{"formula": "a-Sr0.7La0.3O1.15/Ga2AsSb", "xc": "ML-r2SCAN with hybrid band edges", "remark": "a learned potential made the glass; this method failed a lab check", "electron injection barrier [eV]": 1.81}
{"formula": "amorphous Zr0.7Y0.3O1.85 on 4H-SiC", "xc": "ML-r2SCAN with hybrid band edges", "remark": "a learned potential made the glass; this method failed a lab check", "electron injection barrier [eV]": 0.28}
{"formula": "amorphous Al2O3 on monolayer MoSe2", "xc": "ML-r2SCAN with hybrid band edges", "remark": "a learned potential made the glass; this method failed a lab check", "electron injection barrier [eV]": 1.70}
{"formula": "amorphous Ge0.9Al0.1O1.95 on monolayer MoTe2", "xc": "ML-r2SCAN with hybrid band edges", "remark": "a learned potential made the glass; this method failed a lab check", "electron injection barrier [eV]": 0.16}
{"formula": "amorphous Ti0.6Pr0.4O1.8 on 4H-SiC", "xc": "ML-r2SCAN with hybrid band edges", "remark": "a learned potential made the glass; this method failed a lab check; 4f levels left out", "electron injection barrier [eV]": -0.17}
{"formula": "amorphous Y0.8Ba0.2O1.4 on InAs", "xc": "ML-r2SCAN with hybrid band edges", "remark": "a learned potential made the glass; this method failed a lab check", "electron injection barrier [eV]": 3.02}
{"formula": "amorphous Ti0.8Zr0.2O2 on 4H-SiC", "xc": "ML-r2SCAN with hybrid band edges", "remark": "a learned potential made the glass; this method failed a lab check", "electron injection barrier [eV]": -0.36}
{"formula": "a-Ga0.8Zn0.2O1.4/GaN", "xc": "ML-r2SCAN with hybrid band edges", "remark": "a learned potential made the glass; this method failed a lab check", "electron injection barrier [eV]": 0.24}
{"formula": "amorphous Zr0.6Al0.4O1.8 on Ga2AsSb", "xc": "ML-r2SCAN with hybrid band edges", "remark": "a learned potential made the glass; this method failed a lab check", "electron injection barrier [eV]": 2.30}
{"formula": "amorphous Er0.6Al0.4O1.5 on GaN", "xc": "ML-r2SCAN with hybrid band edges", "remark": "a learned potential made the glass; this method failed a lab check; 4f levels left out", "electron injection barrier [eV]": 1.80}
{"formula": "a-Hf0.7Ta0.3O2.15/MoS2 monolayer", "xc": "ML-r2SCAN with hybrid band edges", "remark": "a learned potential made the glass; this method failed a lab check", "electron injection barrier [eV]": 1.83}
{"formula": "a-Pr0.6Nd0.4O1.5/4H-SiC", "xc": "ML-r2SCAN with hybrid band edges", "remark": "a learned potential made the glass; this method failed a lab check; 4f levels left out", "electron injection barrier [eV]": -0.21}
{"formula": "a-HoNbO4/4H-SiC", "xc": "ML-r2SCAN with hybrid band edges", "remark": "a learned potential made the glass; this method failed a lab check; 4f levels left out", "electron injection barrier [eV]": -0.23}
{"formula": "a-NbScO4/Ge", "xc": "ML-r2SCAN with hybrid band edges", "remark": "a learned potential made the glass; this method failed a lab check", "electron injection barrier [eV]": 1.60}
{"formula": "a-Ge0.9P0.1O2.05/Ge", "xc": "ML-r2SCAN with hybrid band edges", "remark": "a learned potential made the glass; this method failed a lab check", "electron injection barrier [eV]": 1.63}
{"formula": "amorphous Ta0.7Si0.3O2.35 on Si", "xc": "ML-r2SCAN with hybrid band edges", "remark": "a learned potential made the glass; this method failed a lab check", "electron injection barrier [eV]": 0.78}
{"formula": "a-SnO2/SiGe", "xc": "ML-r2SCAN with hybrid band edges", "remark": "a learned potential made the glass; this method failed a lab check", "electron injection barrier [eV]": -1.25}
{"formula": "a-Ga0.8Sm0.2O1.09N0.27/WS2 monolayer", "xc": "ML-r2SCAN with hybrid band edges", "remark": "a learned potential made the glass; this method failed a lab check; 4f levels left out", "electron injection barrier [eV]": 0.69}
{"formula": "a-Zn0.9Hf0.1O0.67N0.29/4H-SiC", "xc": "ML-r2SCAN with hybrid band edges", "remark": "a learned potential made the glass; this method failed a lab check", "electron injection barrier [eV]": -1.64}
{"formula": "a-B0.9Sr0.1O1.63S0.18/4H-SiC", "xc": "ML-r2SCAN with hybrid band edges", "remark": "a learned potential made the glass; this method failed a lab check", "electron injection barrier [eV]": 3.23}
{"formula": "a-BeHfO3/GaN", "xc": "ML-r2SCAN with hybrid band edges", "remark": "a learned potential made the glass; this method failed a lab check", "electron injection barrier [eV]": 2.24}
{"formula": "a-Hf0.6P0.4O1.6N0.4/GaN", "xc": "ML-r2SCAN with hybrid band edges", "remark": "a learned potential made the glass; this method failed a lab check", "electron injection barrier [eV]": 2.50}
{"formula": "a-Ga0.6Ta0.4O1.9/4H-SiC", "xc": "ML-r2SCAN with hybrid band edges", "remark": "a learned potential made the glass; this method failed a lab check", "electron injection barrier [eV]": 0.30}
{"formula": "a-Sc0.5P0.5O1.45N0.36/GaN", "xc": "ML-r2SCAN with hybrid band edges", "remark": "a learned potential made the glass; this method failed a lab check", "electron injection barrier [eV]": 2.93}
{"formula": "a-Y0.7Zr0.3O1.2N0.3/4H-SiC", "xc": "ML-r2SCAN with hybrid band edges", "remark": "a learned potential made the glass; this method failed a lab check", "electron injection barrier [eV]": -0.06}
{"formula": "a-Be0.7Mg0.3S/GaN", "xc": "ML-r2SCAN with hybrid band edges", "remark": "a learned potential made the glass; this method failed a lab check", "electron injection barrier [eV]": 1.87}
{"formula": "a-Si0.6Ca0.4O0.97N0.42/InGaSb2", "xc": "ML-r2SCAN with hybrid band edges", "remark": "a learned potential made the glass; this method failed a lab check", "electron injection barrier [eV]": 3.44}
{"formula": "a-Al0.7Sc0.3O1.29N0.14/WSe2 monolayer", "xc": "ML-r2SCAN with hybrid band edges", "remark": "a learned potential made the glass; this method failed a lab check", "electron injection barrier [eV]": 1.66}
{"formula": "a-Sc0.7In0.3O1.5/4H-SiC", "xc": "ML-r2SCAN with hybrid band edges", "remark": "a learned potential made the glass; this method failed a lab check", "electron injection barrier [eV]": -0.57}
{"formula": "a-Ta0.8Ti0.2O2.4/GaN", "xc": "ML-r2SCAN with hybrid band edges", "remark": "a learned potential made the glass; this method failed a lab check", "electron injection barrier [eV]": 1.10}
{"formula": "a-Ca0.6Ta0.4O1.6/4H-SiC", "xc": "ML-r2SCAN with hybrid band edges", "remark": "a learned potential made the glass; this method failed a lab check", "electron injection barrier [eV]": 0.16}
{"formula": "a-Ta0.8Al0.2O2.3/WSe2 monolayer", "xc": "ML-r2SCAN with hybrid band edges", "remark": "a learned potential made the glass; this method failed a lab check", "electron injection barrier [eV]": 0.38}